Machine-learning estimates, not calculations

{"formula": "cubic Ni3Ge(100) on top of tetragonal W2B(001)", "xc": "estimated r2SCAN+rVV10", "work of interfacial separation [J m-2]": 6.71}